Estimated by a model fitted to DFT

Task: estimate the surrogate HSE06 result for interstitial Li beside Si substituting for Zr in monoclinic ZrO2 [P21/c].
Answer: binding energy for E_F pinned at the host's own trapped hole's level 0.22 eV

Task: estimate the estimated HSE06 result for Ag on the Zn sublattice and Zr on the Zn sublattice side by side in zinc-blende ZnSe [F-43m].
Answer: stabilization energy of the pair in Ag_Zn(-1) + Zr_Zn(+1) → Ag_Zn–Zr_Zn(0) 0.46 eV

Task: estimate the ML-estimated HSE06 result for Ga on Si's site next to Ge on Si's site in beta-Si3N4 [P63/m].
Answer: binding energy for Ga_Si(-1) + Ge_Si(-2) → Ga_Si–Ge_Si(-3) -0.85 eV

Q: What does ML-HSE06 give for the nearest-neighbour pair of Li substituting for Ga and Sr substituting for Ga in beta-Ga2O3?
A: The binding energy associated with Li_Ga(+1) + Sr_Ga(-1) → Li_Ga–Sr_Ga(0) is 1.85 eV.